| Crystal | Symmetry | Case | Method | Remark | Result |
|---|---|---|---|---|---|
| Hf2Ti3V6Zn6O24 | C2/c | Ti vacancy | ML-r²SCAN with HSE06 band edges | further charges may be stable | transition level above valence band (+1/0) 0.62 eV |
| amorphous Se₀.₅₄As₀.₃₉Si₀.₀₄Ga₀.₀₃ | - | - | ML-r²SCAN+D3 | a learned potential made the glass | formation energy -0.09 eV/atom |
| Rb4V2O3S4 | Pnma | - | ML-r²SCAN+rVV10 | - | hole mass 3.7 m_e |
| interface of KNbO₃ with BiAl₀.₇₅Y₀.₂₅Se₃ (substrate: NdGaO₃(001)) | - | - | an ML model of a dielectric-dependent hybrid+SOC | this method failed a lab check | hole barrier from the first layer into the second -0.73 eV |
| amorphous Nb₀.₅₁Zr₀.₃₈Hf₀.₁₁O₂.₂₅ | - | - | ML-r2SCAN | a learned potential made the glass | static dielectric constant 22.6 |
| hexagonal Pt₂Ge(101̄1)/cubic GeTe(100) contact | - | - | ML-r²SCAN+rVV10 with HSE06 band edges | this method failed a lab check | electron barrier 0.45 eV |
| Fm-3m Au(111) on Pm-3m NdHg(110), fit 3 | - | - | ML-r²SCAN+rVV10 | this method failed a lab check | work of separation 2.55 J/m² |
| In₂Y₆Ca₃Sb₁₀ | C2, monoclinic | antimony on the yttrium site | ML-r²SCAN+rVV10 with HSE06 band edges | further charges may be stable | transition level above valence band (0/-1) 0.51 eV |
| SnCs₂S₁₄(102̄) surface | P2₁/c, monoclinic | - | ML-r²SCAN+rVV10 | - | surface energy 0.19 J/m² |
| NiPd6Se4 | P21212 | - | ML-rev-vdW-DF2 | - | estimated band gap 0.00 eV |
| NbRh3Al2 | P4/mmm | - | ML-r2SCAN | - | shear modulus 121 GPa |
| tetragonal TiSb₂(101)/tetragonal AlInAs₂(100) [zincblende (110)] contact, fit 2 | - | - | ML-r²SCAN+rVV10 with HSE06 band edges | this method failed a lab check | electron barrier 0.60 eV |
| Y8Mg6Ga15Ag3Bi5 | P3m1 | - | ML-r2SCAN | - | estimated band gap 0.00 eV |
| Ga₆Mn₁₈ScSi₃Ge₂(101̄2) surface | P6₃/mmc, hexagonal | - | an ML model of the study of adsorption in HSE06+D4 (starting from r²SCAN's structures) | - | adsorption energy of H by HSE06+D4 -0.91 eV |
| amorphous silicon magnesium yttrium oxynitride (Si₀.₇₆Mg₀.₁₆Y₀.₀₈O₀.₉₁₉N₀.₅₈₇) | - | - | an ML model of a learned potential | - | density 2.94 g/cm³ |
| AuAgMg₆ | Fm3̄m, cubic | - | ML-r2SCAN | - | formation energy -0.21 eV per atom |
| SrCoO₅V | C2/c, monoclinic | - | ML-r2SCAN | - | formation energy -2.39 eV per atom |
| Co₄Fe₄C(114) surface | I4/mmm, tetragonal | - | ML-r2SCAN | - | surface energy 2.28 J/m² |
| amorphous Ta0.6Ga0.4O2.1 on 4H-SiC | - | - | ML-r²SCAN with hybrid band edges | a learned potential made the glass; this method failed a lab check | electron barrier 0.49 eV |
| Fm-3m Ca(110) on P63mc PbI2(0001) [4H polytype] | - | - | ML-r²SCAN+rVV10 with HSE06 band edges | this method failed a lab check | electron barrier 0.26 eV |
| U₃InRb₄O₁₂ | I4/mmm, tetragonal | - | ML-GW (G₀W₀@r²SCAN) | - | estimated band gap 3.07 eV |
| Np₃YCs₄S₈ | R3̄m, rhombohedral | - | ML-HSE06 | - | estimated band gap 1.18 eV |
| GeS | Cm | - | ML-r²SCAN+rVV10 | - | electron effective mass 0.39 electron masses |
| AgCaAs₂ | P4/nmm, tetragonal | - | ML-r2SCAN | - | estimated band gap 0.00 eV |